Neural-network predictions for real and hypothetical materials (not calculations).

## Pd3Ag in Pm-3m, (111) surface
ML-r²SCAN+rVV10 results
electron work function: 5.12 eV

## V2NiGa in F-43m, No. 216, (110) surface plane
ML-DFT-r2SCAN results
electron work function: 4.52 eV